Rough figures, taken from calculations and perturbed at random

According to approximate HSE06, C on Al's site next to Ti on Al's site in alpha-Al2O3 (R-3c) (remark: C_Al–Ti_Al(-3) has rearranged away from the named sites; C_Al–Ti_Al(-4) has rearranged away from the named sites; the host may rearrange around C_Al–Ti_Al(-4)) has a (3-/4-) transition level above the valence band of 6.28 eV.
At the approximate HSE06 level, a pair made of a substitutional In dopant and a vacancy in diamond-cubic Ge (Fd-3m) shows a (2-/3-) triple acceptor level above the valence band of 1.22 eV.